| formula | symmetry | theory | formation energy per atom [eV atom⁻¹] |
|---|---|---|---|
| triclinic Ag2 Ca5 Zn1 | P-1 | ML-r²SCAN | -0.19 |